Estimates, from a fitted model

Columns: ML-estimated thermal conductivity [W/(m K)]; ML-estimated heat of formation [eV atom⁻¹]
Ba$_{5}$Ge$_{2}$Sb$_{6}$ = 0.98, -0.9
Ba4ZrAs4 = 0.93, -1.3
La$_{2}$CdSi$_{2}$ = 4.80, -0.69
Ca3Mg2Ge2N6 = 4.00, -0.9
Ca$_{2.958}$Er$_{0.776}$Mn$_{0.003}$Al$_{1.164}$Fe$_{0.099}$Si$_{3}$O$_{12}$ = 2.79, -3.4
BePSe$_{3}$ = 4.10, -0.50
S$_{0.99}$O$_{0.01}$ = 1.93, -0.02
RbTaSiO$_{5}$ = 2.01, -3.0
Cd$_{0.92}$Be$_{0.08}$Te = 2.15, -0.49
Pt$_{0.9}$Co$_{0.1}$As = 5.5, -0.40
Na$_{2}$LiInAs$_{2}$ = 1.81, -0.59
Li$_{12}$Fe$_{2}$Co$_{3}$Cl$_{25}$ = 1.33, -1.6
AgMgBi = 12.7, -0.17
Yb$_{3}$GaO$_{6}$ = 4.24, -3.4
Pb$_{0.85}$Ge$_{0.15}$S = 0.62, -0.47
B$_{4}$S$_{13}$Sr$_{7}$ = 1.31, -1.6
zirconium monogermanide = 16.2, -0.9
Ho$_{4}$PtAl = 1.79, -0.71
cubic MnCr$_{2}$Se$_{4}$ (space group Fd-3m) = 3.09, -0.77
Ge$_{4}$S$_{3}$ = 1.82, -0.28
Sc$_{0.23}$In$_{0.77}$N = 17.9, -0.53
LiGa$_{2}$AgS$_{4}$ = 1.86, -0.9
Zr$_{0.6}$Ti$_{0.4}$CoSb = 12.1, -0.72
KAg2I3 = 0.187, -0.76
Zr3Bi = 6.5, -0.45
Tm$_{5}$(SiSn)$_{2}$ = 12.5, -0.8
Zr0.66Y0.34O1.926 = 3.05, -3.8
RbTl$_{2}$Cl$_{7}$ = 0.53, -1.1
Al$_{0.74}$B$_{0.26}$N = 18.4, -1.5
AsCu$_{3}$O$_{4}$ = 3.02, -0.9
K$_{5}$CsTe$_{4}$Se$_{3}$ = 0.58, -1.0